Please note that all values here are machine-learned estimates of the indicated method's results, not actual calculations or measurements. Some random noise has been added.

Modelling one Cu atom in an interstitial position added to the dopant-decorated vacancy C3V in Si (remark: all defects neutral) with estimated HSE06, one finds that the interstitial-to-cluster binding energy is 3.4 eV.
[estimated HSE06] The pair dissociation energy (energy needed to split the neutral pair into isolated neutral defects) for SiGe, ordered as zinc blende (the real alloy is random) containing the In-on-Ge substitution and O substituting for Si as nearest neighbours is 1.74 eV.
Note that the estimated HSE06 interstitial detachment energy (cost of moving the added interstitial far from the cluster, all species neutral) for an interstitial N atom trapped by a monovacancy with three Mg substituted in its first shell in Si (Fd-3m) is 3.9 eV.
For the Ag interstitial bound to a single SV defect in silicon, the interstitial detachment energy (cost of moving the added interstitial far from the cluster, all species neutral) at the estimated HSE06 level of theory is about 4.3 eV.
Estimated HSE06 pair binding energy (energy of the isolated neutral defects minus that of the neutral pair) for the nearest-neighbour pair of an interstitial Cr atom and N at a site normally held by Ge in SiGe, ordered as zinc blende (the real alloy is random): 2.22 eV.
Property: total binding energy (energy released on assembling the neutral cluster from isolated neutral defects); system: the TeSe2V complex in silicon; estimated HSE06 value: 7.8 eV.
As for the nearest-neighbour pair of the Si monovacancy and Br substituting for Si in SiGe, the pair binding energy (neutral charge states, negative if unbound) with estimated HSE06 comes out at 2.47 eV.
